Task: estimate the ML-r2SCAN+rVV10 result for Ag(NH3)CN in Pbcm, No. 57.
Answer: electron band mass 0.61 m_e

Q: What does ML-r2SCAN give for Sr5In2Se6 in C2, No. 5?
A: The optical dielectric constant calculated with r2SCAN is 6.36.

Q: What does ML-r2SCAN give for NaSn3 in Pm-3m, No. 221 (remark: without LO-TO splitting)?
A: The maximum zone-center phonon frequency (no LO-TO splitting) is 140 cm-1.

Q: What does ML-r2SCAN with HSE06's shift give for glassy La0.74Al0.26O1.5 (remark: a learned potential made the glass; this method failed a lab check)?
A: The estimated band gap energy by the Tauc method is 5.21 eV.

Task: estimate the ML-r2SCAN result for Ca3Si2As4 in P21/c (remark: without LO-TO splitting).
Answer: maximum zone-center phonon frequency (no LO-TO splitting) 475 cm-1

Q: What does ML-r2SCAN give for the ScTiAg4 (113) surface in P4/mmm, No. 123?
A: The vacuum work function is 3.92 eV.

Task: estimate the ML-HSE06 + spin-orbit coupling result for the junction between InGaAs (In fraction 0.5625) and HgZnSe (Hg fraction 0.3125) on Ge(110) (remark: this method failed a lab check).
Answer: VBM of the first layer relative to the second layer 0.71 eV

Task: estimate the ML-r2SCAN result for the GdBiTi2O7 (101) surface in P2_1, No. 4.
Answer: surface energy γ 0.99 J m⁻²

Task: estimate the ML-r2SCAN with HSE06 band edges result for Fe at the Sr position (FeSr) in SrO in Fm-3m, No. 225 (at the chemical potential limit most favorable to the defect) (remark: further charges may be stable).
Answer: formation energy for EF in the middle of the band gap 1.68 eV

Q: What does ML-r2SCAN give for SrY2O4 in Cmcm, No. 63 (300 K)?
A: The lattice thermal conductivity κl in the absence of isotopic disorder is 7.9 W m⁻¹ K⁻¹.

Q: What does ML-r2SCAN+rVV10 with HSE06 band edges give for a film of NiAl (110) on InGaAs2 (100) [zincblende (110)] (remark: this method failed a lab check)?
A: The n-SBH is -0.15 eV.

Task: estimate the ML-r2SCAN+rVV10 result for the YIr2 (111)/InTaO4 (010) interface (remark: this method failed a lab check).
Answer: interface separation energy 2.67 J m⁻²

Q: What does ML-r2SCANh give for NiNb9O7 in P4/mmm, No. 123?
A: The E_f is -1.82 eV/atom.

Q: What does ML-r2SCAN+rVV10 give for AcMg3Sb3 in R-3, No. 148?
A: The shear modulus μ is 26.4 GPa.

Q: What does ML-r2SCAN+rVV10 give for the (110) surface of BaSe in Fm-3m (from the bulk band edges)?
A: The VBM depth below vacuum is 4.62 eV.

Task: estimate the ML-r2SCAN+rVV10 result for two-layer NbTe2 (remark: this method failed a lab check).
Answer: separation work 0.452 J m⁻²

Task: estimate the ML-r2SCAN result for the TeS2 (100) surface in C2, No. 5.
Answer: VBM depth below vacuum 5.58 eV

Q: What does ML-HSE06 + spin-orbit coupling give for the junction between AlAsP (P fraction 0.375) and InGaP (In fraction 0.6875) on InP(001) (remark: this method failed a lab check)?
A: The CBM of the second layer relative to the first layer is -0.08 eV.

Task: estimate the ML-r2SCAN+rVV10 result for the TlPF6 (001) surface in C2/c, No. 15.
Answer: surface energy γ 0.21 J m⁻²

Task: estimate the ML-HSE06 result for SnNp4O10 in P-1, No. 2.
Answer: estimated band gap Eg 2.20 eV

Task: estimate the ML-r2SCAN+rVV10 result for MgHgSc4Se8 in F-43m.
Answer: E_f -1.62 eV/atom

Q: What does an ML model of a dielectric-dependent hybrid + spin-orbit coupling give for the junction between PbTiO3 and BaTiO3 on KSbO3(001) (remark: this method failed a lab check)?
A: The VBM of the first layer relative to the second layer is 0.92 eV.

Q: What does ML-r2SCAN give for the B12SiO20 (110) surface in I23, No. 197?
A: The VBM depth below vacuum is 8.33 eV.

Q: What does ML-r2SCAN give for glassy Si0.61Mg0.27Ti0.12O1.73 (remark: a learned potential made the glass)?
A: The formation energy per atom is -2.94 eV/atom.

Task: estimate the ML-r2SCAN result for Ca6Sc3InTe2Se10 in P2_1/c, No. 14.
Answer: direction-averaged phonon thermal conductivity of the isotopically pure crystal at 300 K from the Boltzmann transport equation with r2SCAN 1.76 W m⁻¹ K⁻¹

Q: What does ML-r2SCAN+rVV10 with HSE06 band edges give for HoNiSb (110) grown on BaSnO3 (110), fit 2 (remark: 4f levels left out)?
A: The VBM of the film relative to the substrate is 3.16 eV.

Q: What does ML-r2SCAN+rVV10 give for the interface between Cu (001) and Sr-terminated SrZrO3 (010) (remark: this method failed a lab check)?
A: The work of interfacial separation per unit area is 0.99 J m⁻².

Q: What does ML-r2SCAN give for SrBr2·H2O in Pnma, No. 62?
A: The electron band mass is 0.33 m_e.

Task: estimate the ML-r2SCAN on a learned potential's paths result for interstitial Cu (Cu_i) diffusion in bcc Cu (path: the easiest).
Answer: migration barrier 0.01 eV

Q: What does ML-HSE06 give for Li4Ba3As4 in P21/c?
A: The E_f is -1.05 eV/atom.

Task: estimate the ML-r2SCAN result for CsPdGaO4 in Imma.
Answer: electron band mass 1.25 m_e

Q: What does ML-r2SCAN+rVV10 give for Si11H8CdClN3Se in P-1?
A: The electron band mass is 1.26 m_e.